At the ML-DFT-r2SCAN level, Sr3Mg7Cu2Ir2 [Im-3m] shows an ε″ (interband, 1 eV) of 24.6. At the ML-DFT-r2SCAN level, tetragonal La₂Ni₄TeP₃ [P4̄m2, tetragonal] shows a resistivity × MFP along the best axis of 15.4 ×10⁻¹⁶ Ω m².